| compound | functional | remark | material density [g/cm^3] |
|---|---|---|---|
| amorphous Ga58B23P19 oxide | ML-r²SCAN+rVV10 | a learned potential made the glass | 3.72 |
| 59SnO2-26SiO2-15GeO2 glass (mol%) | ML-r²SCAN+rVV10 | a learned potential made the glass | 5.02 |
| amorphous Ta96Hf4 oxide | ML-r²SCAN+rVV10 | a learned potential made the glass | 7.56 |
| amorphous B61Si35Ni4 oxide | ML-r²SCAN+rVV10 | a learned potential made the glass | 2.05 |
| Ni53Sr47 glass | ML-DFT (r2SCAN) | a learned potential made the glass | 4.47 |
| Si0.59B0.26In0.15O1.261N0.356 glass | ML-r²SCAN+rVV10 | a learned potential made the glass | 2.99 |
| 55.1SiO2-24.6Al2O3-20.3B2O3 glass (mol%) | ML-r²SCAN+rVV10 | a learned potential made the glass | 2.31 |
| amorphous Ca50Co15Si24P11 | ML-DFT (r2SCAN) | a learned potential made the glass | 2.61 |
| 48.3ZrO2-39.3HfO2-12.4Al2O3 glass (mol%) | ML-r²SCAN+rVV10 | a learned potential made the glass | 6.59 |
| Ge38Te43S19 glass | ML-r²SCAN+rVV10 | a learned potential made the glass | 4.79 |
| Mn91Ti9 glass | ML-DFT (r2SCAN) | a learned potential made the glass | 6.00 |
| amorphous Al68Ca32 oxide | ML-r²SCAN+rVV10 | a learned potential made the glass | 2.96 |
| Fe83B12Zr5 glass | ML-DFT (r2SCAN) | a learned potential made the glass | 7.42 |
| Si0.63Mg0.37O1.289N0.227 glass | ML-r²SCAN+rVV10 | a learned potential made the glass | 2.73 |
| amorphous Hf58Al35Ti7 oxide | ML-r²SCAN+rVV10 | a learned potential made the glass | 7.34 |
| Ta29Te71 glass | ML-r²SCAN+rVV10 | a learned potential made the glass | 7.25 |
| Ti68P27Ga5 glass | ML-DFT (r2SCAN) | a learned potential made the glass | 4.73 |
| In45La29Te26 glass | ML-r²SCAN+rVV10 | a learned potential made the glass | 6.35 |
| 87.6ZnO-12.4Y2O3 glass (mol%) | ML-r²SCAN+rVV10 | a learned potential made the glass | 5.45 |
| 29.2Al2O3-19.2Ga2O3-18.3In2O3-33.3SnO2 glass (mol%) | ML-r²SCAN+rVV10 | a learned potential made the glass | 5.33 |
| Ga44Bi56 glass | ML-DFT (r2SCAN) | a learned potential made the glass | 7.52 |
| Si50Sb18As27Te5 glass | ML-r²SCAN+rVV10 | a learned potential made the glass | 4.23 |
| B7Se67S26 glass | ML-r²SCAN+rVV10 | a learned potential made the glass | 3.52 |
| amorphous Y72Zr20La8 oxide | ML-r²SCAN+rVV10 | a learned potential made the glass | 5.28 |